Rough figures, taken from calculations and perturbed at random

{"formula": "m-zirconium(IV) oxide", "case": "Mg–Al defect pair (MgZr–AlZr)", "xc": "approximate HSE06", "remark": "the host may rearrange around Al_Zr–Mg_Zr(+1); the host may rearrange around Al_Zr–Mg_Zr(0)", "(0/+) CTL above the VBM [eV]": 0.3}
{"formula": "HfO₂ (hafnium(IV) oxide)", "sg": "Pca2₁", "case": "N–F defect pair (NO–FO)", "xc": "approximate HSE06", "(2-/0) CTL above the VBM [eV]": 5.8}
{"formula": "MgO (magnesium monoxide)", "case": "oxygen divacancy (VO–VO)", "xc": "approximate HSE06", "(2+/3+) CTL above the VBM [eV]": 2.68}
{"formula": "β-trisilicon tetranitride", "sg": "P6₃/m", "case": "vacancy–Si defect pair (VN–SiN)", "xc": "approximate HSE06", "remark": "Si_N–v_N(-4) may not be converged; at or just beyond a band edge in HSE06", "(4-/3-) CTL above the VBM [eV]": 5.46}
{"formula": "4H-carborundum", "case": "C–Mg defect pair (Cᵢ–Mg_{Si})", "xc": "approximate HSE06", "remark": "Mg_Si–C_i can rearrange into a lower defect", "(-/0) CTL above the VBM [eV]": 2.16}
{"formula": "rutile germanium(IV) oxide", "sg": "P4₂/mnm", "case": "vacancy–As defect pair (VGe–AsGe)", "xc": "approximate HSE06", "remark": "the host may rearrange around As_Ge–v_Ge(0); As_Ge–v_Ge can rearrange into a lower defect", "(2-/0) CTL above the VBM [eV]": 1.6}
{"formula": "GaN (gallium mononitride)", "case": "F–Be defect pair (FN–BeGa)", "xc": "approximate HSE06", "(-/+) CTL above the VBM [eV]": 3.17}
{"formula": "A-type lanthanum sesquioxide", "case": "vacancy–N defect pair (VLa–NO)", "xc": "approximate HSE06", "(+/2+) CTL above the VBM [eV]": 2.15}
{"formula": "wurtzite AlN", "sg": "P63mc", "case": "As on N's site", "xc": "approximate HSE06", "remark": "As_N can rearrange into a lower defect; at or just beyond a band edge in HSE06", "(-/0) CTL above the VBM [eV]": 5.84}
{"formula": "diamond-cubic Ge", "sg": "Fd-3m", "case": "Ge vacancy", "xc": "approximate HSE06", "(4-/3-) CTL above the VBM [eV]": 0.6}
{"formula": "ordered Hf₀.₅Zr₀.₅O₂", "sg": "Pc", "case": "Y–Y defect pair (YZr–YHf), an ordered alloy", "xc": "approximate HSE06", "remark": "the host may rearrange around Y_Hf–Y_Zr(+2); the host may rearrange around Y_Hf–Y_Zr(+1)", "(+/2+) CTL above the VBM [eV]": 0.88}
{"formula": "rutile titanium(IV) oxide", "sg": "P4₂/mnm", "case": "vacancy–F defect pair (VTi–FO)", "xc": "approximate HSE06", "remark": "sensitive to the host's soft mode; F_O–v_Ti(+2) can rearrange into a lower defect; the host may rearrange around F_O–v_Ti(+2); a lower state of F_O–v_Ti(+2) may be missing; the host may rearrange around F_O–v_Ti(+1); F_O–v_Ti can rearrange into a lower defect", "(+/2+) CTL above the VBM [eV]": 0.21}